- Rb₂Al(PoO₄)₂·6H₂O (space group P2₁/c, No. 14): ML-r2SCAN+U formation enthalpy -1.38 eV atom⁻¹
- interface between PtGe₂ and Si(001), with segregated W: ML-r²SCAN interface energy 0.80 J/m²
- interface between ZrGe and ZnO(000-1): ML-r2SCAN with HSE06 band edges (remark: this method failed a lab check) electron barrier height 0.17 eV
- Al1 Cr3 Li4 O8 (space group P2/m, No. 10): ML-r2SCAN+U electron band mass 6.0 m0
- Ac1 Bi3 Mg3 (space group R-3, No. 148): ML-r2SCAN+rVV10 shear modulus 23.1 GPa
- Ra2Ho2PtN6O21 (space group P21/m): ML-HSE06 high-frequency dielectric constant ε_∞ 2.82
- Ca1 Ce2 Mg1 (space group P4/mmm, No. 123): ML-r²SCAN ħω_p 2.07 eV
- Mo1 S3 Sr1 (space group Pnma, No. 62): ML-PBEsol formation enthalpy -1.25 eV atom⁻¹
- P3 W1 (211) surface (space group Pm-3m, No. 221): ML-r²SCAN specific surface energy 0.43 J/m²
- GeO₂(110) [P4₂/mnm] on Ba₂ZnAs₂(010) [Ibam]: ML-r2SCAN+rVV10 with HSE06 band edges E_v(GeO₂) - E_v(Ba₂ZnAs₂) -3.50 eV
- Pd(001)/SnO₂(110): ML-r2SCAN+rVV10 (remark: this method failed a lab check) interfacial work of separation 1.70 J/m²
- Bi1 S3 Sc1 (space group P2₁/m, No. 11): ML-r2SCAN+rVV10 hole effective mass m_h* 0.76 m0